Learned estimates of DFT results for known or invented materials (not simulated directly)

| Compound | Functional | Remark | Work of separation (WoS) [J m⁻²] |
|---|---|---|---|
| Pd(100)/hexagonal GaN(11-20) stack | ML-r2SCAN+rVV10 | this method failed a lab check | 2.5 |
| ZrSiO4(100)/KErTe2(10-11) stack | ML-r2SCAN+rVV10 | this method failed a lab check | 0.6 |
| hexagonal ZnS(10-10) [4H polytype]/Ti3AlN(111) stack | ML-r2SCAN+rVV10 | this method failed a lab check | 2.3 |
| P6322 BaAl2O4(0001) on Fm-3m Rb2Te(111) | ML-r2SCAN+rVV10 | this method failed a lab check | 0.8 |
| Nb(111)/SnO(001) stack | ML-r2SCAN+rVV10 | this method failed a lab check | 1.5 |
| Ti2AlC(0001)/Pb(100) stack | ML-r2SCAN+rVV10 | this method failed a lab check | 2.9 |
| Zr5Si3(10-10)/Ca3VN3(100) stack | ML-r2SCAN+rVV10 | this method failed a lab check | 1.9 |
| ZnSnO3(11-20)/SrTa2O6(100) stack | ML-r2SCAN+rVV10 | this method failed a lab check | 2.5 |
| Na(110)/AlTi4N3(0001) stack | ML-r2SCAN+rVV10 | this method failed a lab check | 1.5 |
| Ru4Si3(010)/HoNiSb(110) stack | ML-r2SCAN+rVV10 | this method failed a lab check | 3.0 |
| t-ZrO2(001)/Te2SO7(010) stack | ML-r2SCAN+rVV10 | this method failed a lab check | 0.3 |
| InGaSb2(001) [zincblende (100)]/SrS(100) stack | ML-r2SCAN+rVV10 | this method failed a lab check | 0.5 |